These calculated values have been blurred a little, so none is exact.

Modelling the TiTe2/ML GeS contact with approximate r2SCAN+rVV10, one finds that the unrelaxed work of adhesion is 0.2 J m⁻².
In this work, the activation energy for diffusion for Cr migration by the vacancy mechanism in Al (Fm-3m, fcc, on Al's site, paired with a vacancy of Al) (remark: The lowest form has the vacancy as far from the guest as the definition allows, so they may repel, and be kept together only by the definition) at the approximate r2SCAN level is about 2.9 eV.
Note on the Ga0.4375In0.5625P/GaP0.5625As0.4375 heterojunction on GaAs(001): conduction band lineup (GaAs0.4375P0.5625 measured from In0.5625Ga0.4375P) with approximate HSE06 + SOC is about 0.15 eV.
In the approximate r2SCAN description of Ti on In's site next to Zn on In's site in bixbyite In2O3 (Ia-3) (remark: the host may rearrange around Ti_In–Zn_In(+2); the host may rearrange around Zn_In(+1)), the pair binding energy (Ti_In^{+} + Zn_In^{+} → (Ti_In–Zn_In)^{2+}, energy released on pairing) is about -0.15 eV.
Based on approximate HSE06, the bulk-to-interface segregation energy ΔE_seg (AlN bulk reference) for S replacing N at the interface between AlN and the GaN(0001) substrate (incorporated dose: 2.85x10^14 at/cm2) is estimated at -0.54 eV.
The approximate r2SCAN activation energy for diffusion for diffusion of rhodium-site zinc via rhodium vacancies in fcc Rh (Fm-3m, cubic) is about 3.7 eV.
Q: What is the approximate r2SCAN 3D migration energy barrier Em for Ga migration by the vacancy mechanism in ZnTe (F-43m, zinc-blende, on Zn's site, paired with a vacancy of Zn, charge -1)? A: 1.80 eV.
The lowest energy found at a separation of 4.81 Å relative to the nearest-neighbor pair (charge state -1) that approximate r2SCAN assigns to a substitutional phosphorus impurity at the selenium site complexed with a substitutional molybdenum impurity at the tungsten site in 2H-WSe2 is about -0.10 eV.
